V9Sc2Sb (P4/mmm, tetragonal) was studied in ML-r²SCAN, where its plasma frequency equals 1.90 eV.

Ga3MnBa (Pm-3m, cubic) was studied in ML-r²SCAN, where its plasma frequency equals 1.63 eV.

Sn2ZnAu2 (P21/m, monoclinic) was studied in ML-r²SCAN, where its plasma frequency equals 6.09 eV.

Within ML-r²SCAN, SnPdRh (Pnma, orthorhombic) is found to have a plasma frequency of 3.91 eV.

Ir2VTi (P4/mmm, tetragonal) was studied in ML-r²SCAN, where its plasma frequency equals 4.31 eV.

Ni5P2 (C2/c) was studied in ML-r²SCAN, where its plasma frequency equals 2.96 eV.

Within ML-r²SCAN, CoPd9Pt2 (P4/mmm) is found to have a plasma frequency of 5.44 eV.

In2Mg8As (C2/m, monoclinic) was studied in ML-r²SCAN, where its plasma frequency equals 5.26 eV.

Within ML-r²SCAN, SnIrSc (I4/mmm, tetragonal) is found to have a plasma frequency of 3.07 eV.

Within ML-r²SCAN, Au8Rh3Ni3Zn12Zr2 (I4mm, tetragonal) is found to have a plasma frequency of 3.83 eV.

Ba7Ta7Ge3Te4S28 (C2/c) was studied in ML-r2SCAN+rVV10, where its plasma frequency equals 0.79 eV.

Within ML-r²SCAN, InRh2Nb2 (P4/mbm, tetragonal) is found to have a plasma frequency of 3.55 eV.

Within ML-r²SCAN, ScMgGe (Imm2) is found to have a plasma frequency of 2.78 eV.

Au4Os8InAl29Hf2 (I4/mmm, tetragonal) was studied in ML-r²SCAN, where its plasma frequency equals 2.59 eV.

Within ML-r²SCAN, Ga3InLa2 (Fmmm, orthorhombic) is found to have a plasma frequency of 3.44 eV.

Rh18Ir12Ni6V5Li4 (P-6m2, hexagonal) was studied in ML-r²SCAN, where its plasma frequency equals 3.67 eV.

Os2CoRe (Cmcm, orthorhombic) was studied in ML-r²SCAN, where its plasma frequency equals 4.13 eV.

Within ML-r2SCAN+rVV10, Bi4Pd3Sc3 (I-43d, cubic) is found to have a plasma frequency of 2.17 eV.

CuAg4Se4 (P1, triclinic) was studied in ML-r2SCAN+rVV10, where its plasma frequency equals 2.67 eV.

Within ML-r²SCAN, ZnY4C3 (P63/mmc, hexagonal) is found to have a plasma frequency of 2.26 eV.

IrFe3La2As4 (I-4, tetragonal) was studied in ML-r²SCAN, where its plasma frequency equals 1.37 eV.

Within ML-r²SCAN, Ru8Ga6Y3La2 (I4/m, tetragonal) is found to have a plasma frequency of 2.31 eV.

Within ML-r²SCAN, Hg8Ga13Al24Mg13 (C2/m, monoclinic) is found to have a plasma frequency of 4.36 eV.

Zn9Zr2Y (R3m, rhombohedral) was studied in ML-r²SCAN, where its plasma frequency equals 3.30 eV.

Within ML-r²SCAN, Mn3Ca2 (Immm, orthorhombic) is found to have a plasma frequency of 2.33 eV.

Rh2SnThLa (Amm2, orthorhombic) was studied in ML-r²SCAN, where its plasma frequency equals 3.04 eV.

Within ML-r²SCAN, ZnIr2RhSc3Ge2 (Amm2, orthorhombic) is found to have a plasma frequency of 3.55 eV.

Ti6H3Ir2Rh4F (P-31m, trigonal) was studied in ML-r²SCAN, where its plasma frequency equals 2.88 eV.

Within ML-r²SCAN, Pd3Ag7Cu8In7Sc9 (F-43m, cubic) is found to have a plasma frequency of 2.97 eV.

Within ML-r²SCAN, Sc2RhPd3 (Pmm2) is found to have a plasma frequency of 4.21 eV.

Within ML-r²SCAN, Sc4CS3 (Pnnm, orthorhombic) is found to have a plasma frequency of 3.52 eV.

Within ML-r²SCAN, In2Mg4Ba (R-3m, rhombohedral) is found to have a plasma frequency of 3.50 eV.